Surrogate-model predictions

Pm-3n W(100) on P42/mnm TaO2(110); ML-r²SCAN+rVV10; work of separation 2.67 J/m²
InGaSb2(001) (P-4m2) [zincblende (100)]/Ar(111) (Fm-3m) stack; ML-r²SCAN+rVV10; work of separation 0.14 J/m²
I41md TaP(001) on P42/mnm IrO2(110); ML-r²SCAN+rVV10; work of separation 5.8 J/m²
VP(10-10) (P63/mmc)/CdSiAs2(101) (I-42d) stack; ML-r²SCAN+rVV10 (remark: this method failed a lab check: work of separation); work of separation 1.02 J/m²